Machine-learning estimates, not calculations

When a single B atom replacing Ge with N at an interstitial site as its nearest neighbour in SiGe, ordered as zinc blende (the real alloy is random) is calculated with ML-predicted HSE06, the Fermi-level-dependent binding energy at the valence band's top is 1.05 eV. We ran surrogate HSE06 on a complex of a single P atom replacing Ge and one Cu atom in an interstitial position at nearest-neighbour separation in alpha-quartz GeO2 and found that its binding energy with the Fermi level at the host's own trapped hole's level is -1.93 eV. We ran ML-predicted HSE06 on a Ge atom occupying a Sc site paired with a Ni interstitial in cubic Sc2O3 [Ia-3] and found that its binding energy for all-neutral constituents is 1.41 eV. We ran estimated HSE06 on O occupying one Zr site in the first coordination shell of substitutional Sr on the Hf site in HfZrO4 [Pc] (an ordered alloy) and found that its binding energy of the complex formed via O_Zr(-5) + Sr_Hf(-2) → O_Zr–Sr_Hf(-7) is -0.36 eV. We ran surrogate HSE06 on the first-neighbour pair formed by substitutional Sn on the W site and one Ga atom in place of a host W atom in 2H-WSe2 and found that its complex binding energy, Ga_W(-1) + Sn_W(0) → Ga_W–Sn_W(-1) is 0.25 eV. We ran estimated HSE06 on Pt on Si's site next to interstitial Cr in diamond cubic Si [Fd-3m] and found that its defect-pair binding energy for Pt_Si(0) + Cr_i(+1) → Pt_Si–Cr_i(+1) is 0.85 eV. When Ti on Zr's site next to interstitial H in ZrSiO4 [I41/amd] is calculated with surrogate HSE06, the E_B (neutral) is 2.67 eV. When Ca at a site normally held by Hf directly beside an extra K atom between lattice sites in o-HfO2 [Pca21] is calculated with ML-estimated HSE06, the binding energy (positive if they attract) (Ca_Hf(-2) + K_i(-1) → Ca_Hf–K_i(-3)) is 0.23 eV. We ran ML-estimated HSE06 on the Ta_Ga-Ti_In complex in CuAu-I ordered InGaAs2 [P-4m2] (an ordered alloy) and found that its binding energy at E_F = the valence band's top is -0.49 eV. When Zn on the Al site beside Sn at an Al site in α-Al2O3 is calculated with surrogate HSE06, the charge-conserving binding energy for Sn_Al(-1) + Zn_Al(-1) → Sn_Al–Zn_Al(-2) is -0.3 eV. We ran ML-estimated HSE06 on the nearest-neighbour configuration of the As_Ga substitutional defect and the Li-on-Ga substitution in wurtzite GaN and found that its Fermi-level-dependent binding energy at mid-gap is 2.11 eV. When one Na atom in an interstitial position immediately neighbouring an extra F atom between lattice sites in 4H-SiC is calculated with ML-estimated HSE06, the binding energy (positive if they attract) (F_i(+1) + Na_i(+1) → F_i–Na_i(+2)) is 0.13 eV. When a Na_Ti substitution paired with Na on the Ti site in rutile TiO2 [P42/mnm] is calculated with surrogate HSE06, the binding energy (positive if they attract) (Na_Ti(-3) + Na_Ti(-3) → Na_Ti–Na_Ti(-6)) is -0.66 eV. When interstitial Cr next to interstitial F in diamond-cubic Ge [Fd-3m] is calculated with ML-predicted HSE06, the binding energy (positive if they attract) (Cr_i(+2) + F_i(-1) → Cr_i–F_i(+1)) is 0.95 eV. When an interstitial C atom directly beside one Mg atom in place of a host Cd atom in zinc-blende CdTe is calculated with surrogate HSE06, the fixed-charge binding energy (q = 0) is 0.3 eV. When the nearest-neighbour configuration of the Ge_Zr substitutional defect and interstitial Fe in monoclinic ZrO2 is calculated with ML-predicted HSE06, the energy released by the reaction Ge_Zr(0) + Fe_i(+1) → Ge_Zr–Fe_i(+1) is 0.63 eV. We ran surrogate HSE06 on Ga on Zn's site next to Zn on O's site in wurtzite ZnO [P63mc] and found that its neutral complex dissociation energy is 0.58 eV. We ran surrogate HSE06 on an extra, interstitial N atom beside substitutional Ga on the O sublattice in alpha-quartz SiO2 [P3221] and found that its binding energy for Ga_O(0) + N_i(0) → Ga_O–N_i(0) is 3.5 eV. We ran ML-estimated HSE06 on F replacing an O atom paired with Ga on the Be site in wurtzite BeO [P63mc] and found that its binding energy of the neutral pair is 3.95 eV. When the Br_S substitutional defect with substitutional Cd on the Zn site as its nearest neighbour in zinc-blende ZnS is calculated with ML-estimated HSE06, the equilibrium binding energy at the valence band's top is 0.03 eV. When a complex of As replacing a N atom and a Mn_i interstitial in wurtzite AlN is calculated with ML-predicted HSE06, the binding energy for E_F pinned at the conduction band's bottom is 0.49 eV. We ran ML-HSE06 on Y on Ga's site next to interstitial As in cubic GaAs and found that its binding energy for all-neutral constituents is 0.29 eV. We ran ML-predicted HSE06 on one Si atom in place of a host Ga atom as a nearest neighbour of the B_Ga substitutional defect in β-Ga2O3 and found that its energy released by the reaction B_Ga(0) + Si_Ga(+1) → B_Ga–Si_Ga(+1) is 0.07 eV. When the Sr_In-W_In pair in crystalline InGaZnO4, with Ga and Zn ordered in rows is calculated with surrogate HSE06, the fixed-charge binding energy for Sr_In(-1) + W_In(+3) → Sr_In–W_In(+2) is 1.21 eV.